Output of a DFT surrogate.

Q: What does ML-HSE06 give for monoclinic CsNdW2O8 (space group C2/c, No. 15) (remark: 4f levels left out)?
A: The predicted band gap is 5.20 eV.

Q: What does ML-r2SCAN give for LaAlS3 (space group P21/m)?
A: The mean electron effective mass is 0.69 m_e.

Q: What does ML-r2SCAN give for rhombohedral CuIn2B2N5 (space group R-3m, No. 166)?
A: The predicted band gap is 0.05 eV.

Task: estimate the ML-r2SCAN result for cubic La3SnAs (space group Pm-3m, No. 221).
Answer: bulk modulus 57 GPa

Task: estimate the ML-r2SCAN with HSE06's shift result for amorphous TaAlTiOx (Ta:Al:Ti = 83:10:7) (remark: a learned potential made the glass; this method failed a lab check).
Answer: predicted Tauc gap 4.60 eV

Task: estimate the ML-r2SCAN result for TiOI2 (space group P42/mmc) (at 300 K).
Answer: isotopically pure lattice thermal conductivity 5.4 W/(m K)

Task: estimate the ML-r2SCAN+rVV10 with HSE06 band edges result for substitutional iron on the nickel site in hexagonal Cs2Ni3S4 (space group P63/mmc, No. 194) (remark: further charges may be stable).
Answer: transition level above valence band (+1/0) 0.90 eV

Task: estimate the ML-r2SCAN result for orthorhombic TiCrGeC (space group Cmcm, No. 63).
Answer: predicted band gap 0.00 eV

Task: estimate the ML model of the study of a defect (r2SCAN, against HSE06's band edges) result for substitutional nitrogen on the sulfur site in cubic Zn3NiS4 (space group P-43m, No. 215) (remark: further charges may be stable).
Answer: defect's formation energy in mid-gap, under the growth that favours it 2.36 eV

Q: What does ML-r2SCAN give for orthorhombic Ca7Zr3O2 (space group Cmmm, No. 65)?
A: The formation energy is -0.93 eV/atom.

Q: What does ML-r2SCAN give for amorphous SiO2/HfO2 with an oxide layer of Al (remark: a learned potential made the glass; this method failed a lab check; the HfO2 is largely crystalline)?
A: The threshold shift is 0.200 V.

Task: estimate the ML-r2SCAN+U result for monoclinic CrCu3O8 (space group Cm, No. 8).
Answer: mean electron effective mass 3.2 m_e

Task: estimate the ML-DD-RSH-CAM with spin-orbit coupling result for orthorhombic K2Sn2O3 (space group Pnma, No. 62).
Answer: predicted band gap 3.77 eV

Q: What does ML-r2SCAN give for a (001)-oriented tetragonal Mn6In4Pd27Pt9W2 surface (space group P4/mmm, No. 123)?
A: The surface energy is 1.60 J/m2.

Task: estimate the ML-r2SCAN result for the (041) surface of Mg2RhB6 (space group Pbam).
Answer: work function 4.40 eV

Task: estimate the ML-PBEsol + spin-orbit coupling result for monoclinic Ti7AlNi3N2 (space group P21, No. 4).
Answer: phonon-limited resistivity at 300 K 153 μΩ cm